crystal & symmetry & theory & bandwidth of hyperbolic dispersion [eV] \\
\hline
Ca3La8Rh2Zn & I4/mmm, No. 139 & ML-r2SCAN meta-GGA & 0.000 \\
NiSe (nickel monoselenide) & P63/m, No. 176 & ML-r2SCAN meta-GGA & 0.000 \\
Mg5AuIn4 & Immm & ML-r2SCAN meta-GGA & 0.000 \\
AgMgPd2 & P4/mmm, No. 123 & ML-r2SCAN meta-GGA & 0.000 \\